ML estimates (not calculations):

crystal; space group; method; Fröhlich polaron coupling constant for holes
SrTiTeO6; P312; ML-DFT (r2SCAN); 6.5
Ca3Y4O9; Pm-3m; ML-DFT (r2SCAN); 4.5
KLaCr2O8; C2/m; ML-DFT (r2SCAN); 8.8
TmScN2 (thulium scandium nitride); R-3m, rhombohedral; ML-DFT (r2SCAN); 0.74
HfBe3Ge2O9; Cmcm, orthorhombic; ML-DFT (r2SCAN); 4.1
IrAsP; P2_1/c, monoclinic; ML-DFT (r2SCAN); 0.183
CH8BN; Pnma, orthorhombic; ML-DFT (r2SCAN); 5.0
HgCdTe2 (mercury cadmium telluride); Pnma, orthorhombic; ML-DFT (r2SCAN); 1.11
NaLiZn2F6 (sodium lithium zinc fluoride); P-62c, hexagonal; ML-DFT (r2SCAN); 12.6
Ga7Te10 (gallium telluride); R32, rhombohedral; ML-r2SCAN+rVV10 and r2SCAN; 1.27
Ba2MgSeO6; Fm-3m, cubic; ML-DFT (r2SCAN); 4.0
NaSi; C2/c; ML-DFT (r2SCAN); 1.46